# Learned estimates of DFT results for possibly hypothetical materials (not calculations)

When Rb4TlBi3 [Pmm2] is calculated with ML-r²SCAN, the bulk modulus is 12.2 GPa.

When Mo2S3 on ZnO(0001) is calculated with ML-r²SCAN, the specific interfacial energy is 1.12 J/m^2.

We ran ML-r2SCAN+rVV10 on orthorhombic PtGe<sub>2</sub>(110) on a rhombohedral KLuS<sub>2</sub>(10-14) substrate (remark: this method failed a lab check) and found that its ideal work of separation is 0.62 J/m^2.

We ran ML-HSE on the (121) surface plane of K<sub>2</sub>FeTe<sub>2</sub> [Ibam, no. 72] (from the bulk band edges) and found that its IP is 4.01 eV.

When Os/a-ZrO<sub>2</sub> is calculated with ML-r²SCAN (remark: a learned potential made the glass; this method failed a lab check), the WF_eff is 4.48 eV.

We ran ML-r2SCAN+rVV10 with HSE06 band edges on the ZrSiS/1L MoSSe (Se side down) junction (remark: this method failed a lab check) and found that its electron barrier height is 1.25 eV.

When the Ta<sub>Y</sub> defect in Ca<sub>2</sub>Y<sub>2</sub>(B<sub>2</sub>O<sub>5</sub>)(BO<sub>3</sub>)<sub>2</sub> [C2/c, no. 15] is calculated with ML-r2SCAN with HSE06 band edges (remark: further charges may be stable), the (+/0) thermodynamic transition level above the valence band edge is 4.91 eV.

When a tetragonal TiGa<sub>3</sub>(001)/cubic InP(110) Schottky contact is calculated with ML-r2SCAN+rVV10 with HSE06 band edges (remark: this method failed a lab check), the electron barrier height is 0.36 eV.